Estimates for ideal, clean interfaces

We ran ML-estimated r2SCAN+rVV10 on trigonal Sc2C(01-11) on an orthorhombic Ru4Si3(001) substrate and found that its W_sep is 3.41 J/m^2.
We ran ML-estimated r2SCAN+rVV10 on tetragonal Zr2Ni(101) on an orthorhombic HfSi2(010) substrate and found that its W_sep is 4.18 J/m^2.
We ran ML-estimated r2SCAN+rVV10 on cubic NaBr(100) on a sodalite-type Ca4Al6O13(100) substrate and found that its W_sep is 0.4 J/m^2.
When Fm-3m TiN(100) on Cmmm BiTi8O7(010) is calculated with ML-estimated r2SCAN+rVV10, the W_sep is 2.05 J/m^2.
When tetragonal Zr3Si(100) on a cubic Nb3Sn(100) substrate is calculated with ML-estimated r2SCAN+rVV10, the W_sep is 4.05 J/m^2.
When body-centered tetragonal In(110) on a tetragonal Zr3Te(110) substrate is calculated with ML-estimated r2SCAN+rVV10, the W_sep is 2.93 J/m^2.
When Fd-3m LiGa(111) on Im-3m Li(111) is calculated with ML-estimated r2SCAN+rVV10, the W_sep is 1.13 J/m^2.
We ran ML-estimated r2SCAN+rVV10 on cubic MgSe(100) on a rhombohedral RbYS2(11-20) substrate and found that its W_sep is 0.61 J/m^2.